Predictions of a model fitted to DFT for known or invented materials:

We ran ML-r²SCAN+rVV10 on CrS3 (P21/c) and found that its shear modulus of elasticity is 22.0 GPa.